Surrogate-model predictions

surrogate r²SCAN+rVV10 gives Pm-3m Sr3SnO(110) on P63/mmc Ru2B3(10-10) a work of separation of 1.7 J/m². surrogate r²SCAN+rVV10 gives antiperovskite Ti3AlN(110)/orthorhombic thallium fluoride (001) (remark: this method failed a lab check: work of separation) a work of separation of 2.4 J/m². surrogate r²SCAN+rVV10 predicts that hexagonal Pt2Si3(0001)/C15 NdMg2(111) has a work of separation of 3 J/m². surrogate r²SCAN+rVV10 gives orthorhombic RbO(011)/half-Heusler YNiSb(110) a work of separation of 0.7 J/m². surrogate r²SCAN+rVV10 gives platinum(111) on Y-terminated yttrium diboride (0001) (remark: this method has passed no lab check, and failed one on pairs that react) a work of separation of 4.8 J/m². surrogate r²SCAN+rVV10 gives orthorhombic K2PtS2(011)/orthorhombic InGaN2(100) [wurtzite (11-20)] a work of separation of 0.7 J/m². surrogate r²SCAN+rVV10 predicts that chromium(110) on Ti-terminated Ti2SC(0001) (remark: this method has passed no lab check, and failed one on pairs that react) has a work of separation of 4.2 J/m². surrogate r²SCAN+rVV10 gives rhombohedral PtTe(0001)/cubic lanthanum antimonide (100) a work of separation of 0.7 J/m². surrogate r²SCAN+rVV10 gives scheelite calcium tungstate (001)/tetragonal calcium peroxide (001) a work of separation of 0.5 J/m². surrogate r²SCAN+rVV10 gives L10 NbIr(101)/hexagonal lithium arsenide (0001) (remark: this method failed a lab check: work of separation) a work of separation of 1.5 J/m². surrogate r²SCAN+rVV10 gives trigonal IrGe4(10-10)/tetragonal praseodymium oxychloride (001) (remark: this method failed a lab check: work of separation) a work of separation of 0.4 J/m². surrogate r²SCAN+rVV10 predicts that vanadium(110) on molybdenum mononitride (10−10) (remark: this method has passed no lab check, and failed one on pairs that react) has a work of separation of 5.1 J/m². surrogate r²SCAN+rVV10 predicts that hexagonal palladium monotelluride (10-11)/rhombohedral AgScO2(01-12) (remark: this method failed a lab check: work of separation) has a work of separation of 0.6 J/m². surrogate r²SCAN+rVV10 gives bcc lithium(100)/hexagonal cadmium(0001) a work of separation of 1.2 J/m². surrogate r²SCAN+rVV10 gives fluorite calcium fluoride (110)/cubic potassium hexachloroplatinate (110) a work of separation of 0.2 J/m². surrogate r²SCAN+rVV10 predicts that orthorhombic Pd2B(010)/tetragonal SrNb4O6(001) has a work of separation of 1.5 J/m².